1. Al2SbP3O12 [Fdd2]: ML-hybrid DFT (HSE06) predicted bandgap energy 5.8 eV
2. Ba3In6Al6Cr6O32F2 [P-1, #2]: ML-hybrid DFT (HSE06) predicted bandgap energy 2.2 eV
3. Rb2NaAuF6 [I4/mmm]: ML-hybrid DFT (HSE06) predicted bandgap energy 3.7 eV
4. ScGeF7 [P1, #1]: ML-hybrid DFT (HSE06) predicted bandgap energy 8.0 eV
5. YTaCo4Sn2 [I41/amd, #141]: ML-hybrid DFT (HSE06) predicted bandgap energy 0.0 eV
6. Pt2InS3 [P-3m1]: ML-hybrid DFT (HSE06) predicted bandgap energy 0.0 eV
7. CaRhRuO6 [P312, #149]: ML-hybrid DFT (HSE06) predicted bandgap energy 0.8 eV
8. Rb3Zn4VS8 [P-4]: ML-hybrid DFT (HSE06) predicted bandgap energy 1.7 eV
9. SmGeSbTe4Se [R3m, #160]: ML-hybrid DFT (HSE06) (remark: 4f levels left out) predicted bandgap energy 0.9 eV
10. HoAlTe3 [Cmc21, #36]: ML-G0W0 with spin-orbit coupling (remark: 4f levels left out) predicted bandgap energy 2.0 eV
11. Ba2CrWO6 [Fm-3m, #225]: ML-hybrid DFT (HSE06) predicted bandgap energy 0.8 eV
12. Mg8AlSn7As16 [I-4]: ML-HSEsol predicted bandgap energy 0.0 eV
13. Na2Li4Be3As3P [P-1, #2]: ML-DD-RSH-CAM with spin-orbit coupling predicted bandgap energy 2.2 eV
14. In2Na2VSc3O12 [Fmmm]: ML-hybrid DFT (HSE06) predicted bandgap energy 2.3 eV
15. FrIBr2 [P63/mmc, #194]: ML-HSE06+D3 predicted bandgap energy 2.9 eV
16. BaSrGeO4 [P4/mbm]: ML-hybrid DFT (HSE06) predicted bandgap energy 5.0 eV